Machine-learning estimates, not calculations

[surrogate r2SCAN+rVV10] Ta2N(10-10) on top of LaMg3(110): W_sep = 2.94 J/m^2
[surrogate r2SCAN+rVV10] Ba3V2O8(01-12) on top of Li2PdO2(001): W_sep = 0.84 J/m^2
[surrogate r2SCAN+rVV10] CoSn(0001) on top of cubic BN(111)B (remark: this method failed a lab check: work of separation): W_sep = 3.28 J/m^2
[surrogate r2SCAN+rVV10] Pb(100) on top of CoGa(110): W_sep = 1.57 J/m^2
[surrogate r2SCAN+rVV10] V3Si(100) on top of NaI(100) (remark: this method failed a lab check: work of separation): W_sep = 0.95 J/m^2
[surrogate r2SCAN+rVV10] Ni2B(101) on top of LaNbO4(22-1) (remark: this method failed a lab check: work of separation): W_sep = 1.34 J/m^2
[surrogate r2SCAN+rVV10] Pa-3 PdSb2(111) on R-3m RbTbS2(10-14) (remark: this method failed a lab check: work of separation): W_sep = 0.92 J/m^2
[surrogate r2SCAN+rVV10] La(001) on a LaOCl(001) substrate (remark: this method failed a lab check: a work of adhesion's change between two substrates): W_sep = 0.61 J/m^2
[surrogate r2SCAN+rVV10] Na2Te(110) on top of Sr2GeSe4(010): W_sep = 0.44 J/m^2
[surrogate r2SCAN+rVV10] HfH2(101) on top of Pd4S(100): W_sep = 3.42 J/m^2
[surrogate r2SCAN+rVV10] Pt(110) on top of BiAlO3(11-20) (remark: this method failed a lab check: work of separation): W_sep = 1.94 J/m^2
[surrogate r2SCAN+rVV10] AgInSe2(110) on top of KI(100): W_sep = 0.23 J/m^2
[surrogate r2SCAN+rVV10] Fd-3m HfMo2(110) on P42/mnm RuO2(101): W_sep = 4.95 J/m^2
[surrogate r2SCAN+rVV10] P4/mmm NbIr(110) on C2/m Sr2Ru3O10(100): W_sep = 3 J/m^2
[surrogate r2SCAN+rVV10] Co2AlSi2(0001) on top of BP(111)B (remark: this method failed a lab check: work of separation): W_sep = 2.66 J/m^2
[surrogate r2SCAN+rVV10] YF3(010) on top of KHgF3(110): W_sep = 1.05 J/m^2
[surrogate r2SCAN+rVV10] CoGe2(201) on top of MnAl(001): W_sep = 3.08 J/m^2
[surrogate r2SCAN+rVV10] NiB(010) on top of TaGe2(0001): W_sep = 2.78 J/m^2
[surrogate r2SCAN+rVV10] Pnma Ni2Si(100) on Pca21 HfO2(100) (remark: this method failed a lab check: work of separation): W_sep = 1.71 J/m^2
[surrogate r2SCAN+rVV10] CuAu(101) on an Y-ended YB2(11−21) substrate (remark: this method has passed no lab check, and failed one on pairs that react): W_sep = 2.51 J/m^2
[surrogate r2SCAN+rVV10] Cu(110) on top of CoSb3(110) (remark: this method failed a lab check: work of separation): W_sep = 2.24 J/m^2
[surrogate r2SCAN+rVV10] Im-3m Mo(110) on P-3m1 Cs2PtC2(10-10) (remark: this method failed a lab check: work of separation): W_sep = 0.59 J/m^2
[surrogate r2SCAN+rVV10] Pm(0001) on top of cubic La(111): W_sep = 1.87 J/m^2
[surrogate r2SCAN+rVV10] Rh(111) on a Sr-ended SrMoO3(001) substrate (remark: this method has passed no lab check, and failed one on pairs that react): W_sep = 1.59 J/m^2
[surrogate r2SCAN+rVV10] Ir(001) on a Ca-ended CaZrO3(010) substrate (remark: this method failed a lab check: a work of adhesion's change between two substrates): W_sep = 1.49 J/m^2
[surrogate r2SCAN+rVV10] LuRh2(100) on top of TiSi2(021) (Cmcm): W_sep = 3.98 J/m^2
[surrogate r2SCAN+rVV10] Cu2MgSiSe4(010) on top of CaMg2As2(10-11): W_sep = 0.44 J/m^2
[surrogate r2SCAN+rVV10] I4/mmm In(001) on P21/m ZrTe3(10-1): W_sep = 0.73 J/m^2
[surrogate r2SCAN+rVV10] Li(100) on top of cubic GaN(110) (remark: this method failed a lab check: work of separation): W_sep = 1.99 J/m^2
[surrogate r2SCAN+rVV10] LuRh2(110) on top of TmMg(100): W_sep = 3.9 J/m^2
[surrogate r2SCAN+rVV10] F-43m ZnS(100) on Pm-3m SrTiO3(110): W_sep = 0.73 J/m^2
[surrogate r2SCAN+rVV10] ScS(100) on top of SiC(110) (F-43m) (remark: this method failed a lab check: work of separation): W_sep = 1.84 J/m^2